Estimated by a model fitted to DFT

formula, space group, case, theory, result
monoclinic ZrO2, P21/c, In on Zr's site next to Sr on Zr's site, ML-estimated DFT-HSE06, complex binding energy (positive if bound) for EF at midgap -0.23 eV
m-HfO2, -, N–Fe defect pair (N(O)–Fe(i)), ML-predicted DFT-HSE06, complex binding energy (positive if bound) for N(O)^{•••} + Fe(i)^{•••} → (N(O)–Fe(i))^{••••••} -1.18 eV
wurtzite GaN, -, Te–vacancy defect pair (TeN–VGa), ML-estimated DFT-HSE06, complex binding energy (positive if bound) for EF at the VBM 3.23 eV
alpha-quartz SiO2, P3221, C on Si's site next to Ga on O's site, ML-DFT-HSE06, complex binding energy (positive if bound) for C(Si)^{×} + Ga(O)^{••} → (C(Si)–Ga(O))^{••} 3.36 eV
alpha-Al2O3, R-3c, N on O's site next to interstitial K, ML-DFT-HSE06, complex binding energy (positive if bound) for neutral defects 5.81 eV
4H-SiC, -, P–vacancy defect pair (PC–VC), ML-predicted DFT-HSE06, complex binding energy (positive if bound) for neutral defects 1.81 eV